CdF2(110) on a tetragonal BaTiO3(100) substrate, coincidence cell 2 was studied in ML-r2SCAN+rVV10 (remark: this method failed a lab check), where its work of separation per unit area equals 1.50 J/m².
In0.1875Al0.8125As/Al0.0625Ga0.9375As0.5625Sb0.4375 on InP(001) was studied in ML-HSE06 + SOC (remark: this method failed a lab check), where its band offset CBM(Al0.0625Ga0.9375As0.5625Sb0.4375) − CBM(In0.1875Al0.8125As) equals -0.26 eV.
Within ML-DFT-r2SCAN, the CdZnTe2(110)–VB interface is found to have a specific interfacial energy of 2.29 J/m².
Within ML-DD-r2SCANH with spin-orbit coupling, monoclinic TlInB12S3O17 (P21) is found to have an estimated energy band gap of 5.33 eV.
Within ML-DFT-HSE06, the (021) surface of NaCu7Ga8O16 (P1) (from the bulk band edges) is found to have an ionization potential (IP) of 5.85 eV.
monoclinic SrTb2Ga2Te4Se3 (Pc) was studied in ML-DFT-r2SCAN, where its shear modulus G equals 18.4 GPa.
amorphous Sn8As56Sb13Te23 was studied in ML-r2SCAN+rVV10 (remark: a learned potential made the glass), where its mass density (ρ) equals 5.53 g/cm³.
Within ML-DFT-r2SCAN, a Lu3Al/amorphous ZrO2 stack (remark: a learned potential made the glass) is found to have a work of separation with slabs frozen at the interface geometry of 4.62 J/m².
A dilute solid solution of chromium in cubic Cu (Fm-3m) was studied in ML-DFT-r2SCAN, where its heat of solution with respect to the pure elemental solute equals 0.62 eV.
Within ML-r2SCAN+rVV10, Sc9Al3O2 (P-3m1) is found to have a shear modulus G of 61 GPa.
Within ML-r2SCAN+rVV10, Sb(0001) on WO3(−101) (remark: this method failed a lab check) is found to have an interface separation energy of 0.35 J/m².
the Ca5P3O12F(11-20)/Ge(110) interface, coincidence cell 2 was studied in ML-r2SCAN+rVV10 with HSE06 band edges, where its band offset VBM(Ca5P3O12F) − VBM(Ge) equals -4.04 eV.